Machine-learning estimates (not first-principles results).

We ran ML-r²SCAN+D3 on non-crystalline S60As23Te17 (remark: a learned potential made the glass) and found that its predicted electronic gap not counting tail states is 1.55 eV.

When non-crystalline Si0.91Mg0.09O0.78N0.75 is calculated with ML-r²SCAN+rVV10 (remark: a learned potential made the glass), the ΔEf is -1.94 eV per atom.

When a neutral O vacancy in Zn2TiGe2O8 (Cmc21) (O-rich) is calculated with ML-r²SCAN, the ΔEf is 4.37 eV.

When triclinic BiIn31S48 (P1) is calculated with ML-r²SCANh, the predicted energy band gap is 1.85 eV.

We ran ML-r²SCAN on a-SiO2/a-HfO2 (oxide layer: 75% Y + 25% Ag) (remark: a learned potential made the glass; this method failed a lab check; the HfO2 is largely crystalline) and found that its Vth change is -0.705 V.

We ran ML-r²SCAN on non-crystalline Mg0.6Si0.29La0.11O0.99N0.23 (remark: a learned potential made the glass) and found that its predicted gap with tail states is 3.10 eV.

When NaSbO3/K0.5Na0.5SbO3 on Sr0.5Ca0.5Zr0.75Ti0.25O3(001) is calculated with an ML model of a dielectric-dependent hybrid+SOC (remark: this method failed a lab check), the valence band offset of NaSbO3 with respect to K0.5Na0.5SbO3 is -0.12 eV.

When a H interstitial defect in triclinic Sb8Se3S9 (P-1) is calculated with an ML model of the study of a defect (r²SCAN+rVV10, against HSE06's band edges) (remark: further charges may be stable), the defect formation energy E_f (EF at midgap, most favorable chemical potentials) is 0.81 eV.

We ran an ML model of a dielectric-dependent hybrid+SOC on β-Al0.5In0.25Ga1.25O3/β-Al1.5Ga0.5O3 (substrate: β-Ga2O3(010)) (remark: this method failed a lab check) and found that its valence band offset of β-Al0.5In0.25Ga1.25O3 with respect to β-Al1.5Ga0.5O3 is 0.23 eV.

We ran ML-r²SCAN with hybrid band edges on the Zr0.7Tm0.3O1.85/GaN heterojunction (remark: a learned potential made the glass; this method failed a lab check; 4f levels left out) and found that its conduction band offset (Zr0.7Tm0.3O1.85 relative to GaN) is 1.41 eV.

We ran ML-r²SCAN+rVV10 on Si and K on each other's sites in monoclinic KSi8As3 (C2/m) (charge: 0) and found that its formation energy of a close antisite pair is 3.53 eV.

We ran ML-r²SCAN+rVV10 on rhombohedral Hg3Al2Se6 (R3) and found that its formation energy is -0.57 eV per atom.

We ran ML-r²SCAN on ScCu/ZnS(001) and found that its interface energy is -1.51 J m⁻².

When amorphous Si76Mo13P11 oxide is calculated with ML-r²SCAN+rVV10 (remark: a learned potential made the glass), the ΔEf is -2.80 eV per atom.

We ran ML-r²SCAN+D3 on non-crystalline Se51Ge31Si14S4 (remark: a learned potential made the glass) and found that its predicted electronic gap not counting tail states is 1.76 eV.

We ran ML-r²SCAN on hexagonal Ni2NdAgBi (P63/mmc) and found that its room-temperature resistivity is 33.7 micro-ohm cm.

We ran ML-r²SCAN+rVV10 on the cubic CaSe(100)/cubic RbCl(100) interface (remark: this method failed a lab check) and found that its work of separation (WoS) is 0.38 J m⁻².

When the (121) surface of Ca4DyO5 (I4/m) is calculated with ML-r²SCAN, the surface formation energy is 0.77 J m⁻².

We ran ML-r²SCAN on CaFe2O4-type BaDy2O4 and found that its bulk modulus is 124 GPa.

When non-crystalline Si0.71Zr0.29O1.48N0.35 is calculated with ML-r²SCAN with HSE06's shift (remark: a learned potential made the glass; this method failed a lab check), the predicted E_Tauc is 4.43 eV.

We ran ML-r²SCAN+U on triclinic SnMn2O5 (P-1) and found that its predicted energy band gap is 1.09 eV.

When monoclinic MgHfF6 (C2/m) is calculated with ML-HSE, the predicted energy band gap is 9.52 eV.

When tetragonal BaRh2GeP (I4mm) is calculated with ML-r²SCAN, the shear modulus is 46.5 GPa.

We ran ML-r²SCAN on tetragonal Pt2Ca (001) (I4/mmm) and found that its work function is 3.44 eV.